ML-r²SCAN gives Ba3B2 in No. 156 a plasma energy ħω_p (r2SCAN) of 1.89 eV.
ML-r²SCAN gives HfTiCoRh in No. 216 a bare plasma frequency ω_pl of 3.93 eV.
ML-r²SCAN gives Sr2CaAu4Si3 in No. 59 a bare plasma frequency ω_pl of 3.70 eV.
ML-r²SCAN gives BaCa19In6RhO10 in P-31c a bare plasma frequency ω_pl of 1.99 eV.
ML-r²SCAN gives Ca4MnGa in No. 97 a bare plasma frequency ω_pl of 2.21 eV.
ML-r²SCAN gives Zr3Ti2Zn in P4/mmm a bare plasma frequency ω_pl of 2.66 eV.
ML-r²SCAN predicts that Sr3ScO6 in No. 12 has a bare plasma frequency ω_pl of 1.09 eV.
ML-r²SCAN gives CaSi23 in Pm-3n a bare plasma frequency ω_pl of 1.45 eV.
ML-r²SCAN gives LaRhPtIn in No. 164 a bare plasma frequency ω_pl of 3.93 eV.
ML-r²SCAN predicts that Y14Mg3Sc4Ni8Ru7 in No. 156 has a bare plasma frequency ω_pl of 1.90 eV.
ML-r²SCAN predicts that MoNi5Pt6 in No. 71 has a bare plasma frequency ω_pl of 3.60 eV.
ML-r²SCAN gives LaZr3B8 in No. 191 a bare plasma frequency ω_pl of 4.55 eV.
ML-r²SCAN predicts that MnPd3Cu in No. 11 has a bare plasma frequency ω_pl of 3.83 eV.
ML-r²SCAN predicts that Co13Ir6Pd in Fd-3m has a bare plasma frequency ω_pl of 4.03 eV.
ML-r2SCAN+U gives Ca6Mn4ReSbO18 in No. 1 a bare plasma frequency ω_pl of 0.80 eV.
ML-r2SCAN, from the Fermi surface gives Ti9V4GaCo2C6 in I4/mcm a ⟨ω_p⟩ of 1.82 eV.